Compound; Space group; Case; Theory; Result
Cu3AuAl; P213; (111) surface; an ML model of the study of adsorption in HSE06 (starting from r2SCAN's structures); HSE06-calculated nitrogen adsorption energy ΔE_N 0.4 eV
Ni6LiO8; Fm-3m; (211) facet; ML-DFT-r2SCAN; adsorption energy E_ads of O at the r2SCAN level 1.6 eV
Fe6Ga8Sm14Te9; Imma; (103) facet; ML-DFT-r2SCAN; ΔE_OH* (r2SCAN) -2.1 eV
Pd5As3; Imm2; (100) facet; ML-DFT-r2SCAN; ΔE_CO* (r2SCAN) -1.1 eV
Sn5In6; I4/mmm; (112) facet; ML-DFT-r2SCAN; ΔE_H2O* (r2SCAN) -0.3 eV
MgRuGe; Pnma; (101) surface; an ML model of the study of adsorption in HSE06 (starting from r2SCAN+rVV10's structures); HSE06 adsorption energy of CO -2.3 eV
CsBC7; P63/mmc; (10-11) surface; ML-RPBE; RPBE ΔE_ads(*H) -0.4 eV
CsNb9C6S6; P-31m; (0001) surface; ML-BEEF-vdW, on RPBE's structures; E_ads of CO (BEEF-vdW) -0.2 eV
NaTe2PPt; P6/mmm; (11-21) facet; ML-RPBE; energy of adsorption of OH (GGA-RPBE) -0.1 eV
GdMn2; I4/mmm; (110) surface; ML-DFT-r2SCAN; ΔE_CO* (r2SCAN) -2.2 eV
In4SrLi; Immm; (123) facet; an ML model of the study of adsorption in HSE06+D4 (starting from r2SCAN's structures); CO adsorption energy (HSE06+D4) -0.6 eV
Ho5Se4; R-3m; (10-110) facet; ML-RPBE; energy of adsorption of OOH (GGA-RPBE) 1.7 eV